ML estimates for possibly hypothetical materials.

Formula  Symmetry  Case  Functional  Result
MgPtAl2O6  P-1  (-141) surface  ML-r2SCAN  ionization potential 6.13 eV
EuGe$_{3}$As$_{4}$  No. 165  -  ML-HSE06  predicted band-gap energy 0.24 eV